Estimates, from a fitted model

Columns: ML-estimated band gap [eV]; ML-estimated thermal conductivity [W/(m K)]
Pr₄O₃N₂: 1.8 2.13
Ag₂Ge₂S₆Zn: 2.5 0.65
Zn0.1Sb2Pb0.9O6: 3.5 3.92
Ag2Se0.97S0.03: 0.36 0.302
Cs₂Te₀.₉₇Ga₀.₀₃I₅.₉₇: 1.5 0.458
Mg₀.₁₂Al₁.₈₈O₃ (C2/m): 7.8 11.3
Lu₄Ti(SeO)₄: 0.29 1.72
Sn0.7965Si0.1991S (Fm-3m): 1.5 0.95
B0.95As0.05P: 2.1 167
BeCl₁.₉I₀.₁: 7.3 2.19
Na1.9Cu0.1Se: 2.3 1.97
Dy₂Co(SO₄)₂(TeO₃)₂ (P-1): 3.5 1.71
K₄LiW₂Cl₁₃: 1.7 0.92
Na2Te2Se2O11: 3.5 1.89
NaBi3As2Se2: 0.60 0.71
Ru0.96As0.04S1.96: 1.4 15.8
Mg₂Al₂O₂S₃: 4.8 4.18
Al4Cr6Hg5Se12S8: 1.3 0.75
RbTaTl₂S₄: 2.5 0.53
Hf₀.₉₈Ge₀.₀₂TiO₄: 3.5 3.30
NaMgN: 2.2 6.6
Hg₀.₀₃In₁.₉₇Bi₃Se₇I: 1.2 0.499
CuMgAl₄S₈: 3.0 2.19
KTb₂CuSe₄: 1.6 1.36